These calculated values have been blurred a little, so none is exact

Task: estimate the approximate HSE06 hybrid DFT result for the (Vac$_\text{O}$–F$_\text{O}$) defect complex in cubic O$_3$Sc$_2$.
Answer: (2+/1+) charge transition level above the VBM 3.83 eV

Q: What does approximate HSE06 hybrid DFT give for F on O's site next to Ge on Y's site in cubic Y2O3 (Ia-3)?
A: The (0/1-) charge transition level below the CBM is 1.1 eV.